Estimates, from a fitted model

For each compound: ML-estimated thermal conductivity [W/mK]; ML-estimated bulk modulus K [gigapascals]; ML-estimated formation enthalpy [eV per atom]
CoN2 (cobalt dinitride) | 40 230 0.24
K12Ba6Ru2Se3O25 | 1.2 48.3 -2.03
MgSeO3 (magnesium selenite) | 3.1 90 -1.89
MnS4Zn3 | 5.6 72 -1.03
Cs4Sr2HfO6 | 0.8 48.2 -2.57
Cs2Na0.2Li0.8YbCl6 | 0.9 22.4 -2.45
Re3O4Cl | 5.2 52 -1.37
ZrCdCo | 13 109 -0.27